Surrogate-model predictions

Crystal	Symmetry	System	Functional	Remark	Result
monoclinic HfO2	P21/c	Re occupying one Hf site and the Zr-on-Hf substitution side by side	estimated HSE06	shallow levels aren't counted	+2/+1 transition level relative to the CBM (downward) 3.13 eV
SiC	-	interstitial Co [+3], 3C	surrogate r2SCAN	-	long-range migration barrier 3.4 eV